Machine-learning estimates for possibly hypothetical materials

ML-DFT-r2SCAN predicts that La<sub>2</sub>Mg<sub>4</sub>In<sub>4</sub>AgPd<sub>9</sub> [Pm, #6] has a transverse sound speed of 1.84 km/s.
ML-DFT-r2SCAN gives scandium disilicate [P3, #143] a transverse sound speed of 4.67 km/s.
ML-DFT-r2SCAN predicts that Mn5CoAl6 [P2/m] has a transverse sound speed of 3.90 km/s.
ML-DFT-r2SCAN gives Ti<sub>4</sub>V<sub>4</sub>Cu<sub>3</sub>Ni<sub>21</sub> [P3, #143] a transverse sound speed of 3.21 km/s.
ML-r2SCAN+rVV10 gives Ca<sub>2</sub>GaBiN [P4/mmm, #123] a transverse sound speed of 2.77 km/s.
ML-DFT-r2SCAN predicts that Ta<sub>3</sub>Mn<sub>4</sub>In [P4/mmm, #123] has a transverse sound speed of 2.59 km/s.
ML-DFT-r2SCAN gives Y<sub>3</sub>GeAgAuFe<sub>3</sub> [P-6, #174] a transverse sound speed of 2.33 km/s.
ML-r2SCAN+rVV10 gives C<sub>8</sub>H<sub>2</sub>Pd<sub>2</sub>N<sub>12</sub>O [C2/c, #15] a transverse sound speed of 1.84 km/s.
ML-DFT-r2SCAN predicts that Pd<sub>6</sub>AgCu [P4/mmm, #123] has a transverse sound speed of 2.05 km/s.
ML-DFT-r2SCAN predicts that Pd<sub>3</sub>Au<sub>2</sub>Sb<sub>2</sub> [C2/m, #12] has a transverse sound speed of 1.181 km/s.
ML-DFT-r2SCAN gives H<sub>2</sub>Pb<sub>4</sub>IClO<sub>12</sub> [C2, #5] a transverse sound speed of 1.73 km/s.
ML-DFT-r2SCAN gives Ti6CoSb2 [P-62m] a transverse sound speed of 3.32 km/s.
ML-r2SCAN+U gives VNb<sub>3</sub>O<sub>8</sub> [P2, #3] a transverse sound speed of 3.79 km/s.
ML-DFT-r2SCAN predicts that TaMoRh<sub>6</sub> [P-6m2, #187] has a transverse sound speed of 3.34 km/s.
ML-DFT-r2SCAN gives Ca2AlIr3 [P63/mmc] a transverse sound speed of 2.18 km/s.
ML-DFT-r2SCAN gives Er7Fe7SbIr7Pt8 [I212121] a transverse sound speed of 2.14 km/s.
ML-DFT-r2SCAN gives LaIn6Pd3Ru2 [P1] a transverse sound speed of 2.03 km/s.
ML-DFT-r2SCAN predicts that Mn<sub>4</sub>MoSr<sub>3</sub> [P4/mmm, #123] has a transverse sound speed of 2.12 km/s.
ML-DFT-r2SCAN gives MgNiIr<sub>2</sub>F<sub>12</sub> [I4<sub>1</sub>/amd, #141] a transverse sound speed of 2.33 km/s.
ML-DFT-r2SCAN gives La<sub>3</sub>Y<sub>5</sub>O<sub>12</sub> [P1, #1] a transverse sound speed of 3.16 km/s.
ML-DFT-r2SCAN gives Co12Ni4BP [P4/mmm] a transverse sound speed of 3.14 km/s.
ML-DFT-r2SCAN gives Sn<sub>4</sub>CrAl<sub>3</sub> [P-62m, #189] a transverse sound speed of 2.00 km/s.
ML-DFT-r2SCAN gives ZrSc12Cu5Pd5Rh [Cmme] a transverse sound speed of 2.56 km/s.
ML-r2SCAN+rVV10 gives Be<sub>2</sub>In<sub>2</sub>Br<sub>3</sub>Cl<sub>3</sub> [Pbam, #55] a transverse sound speed of 1.38 km/s.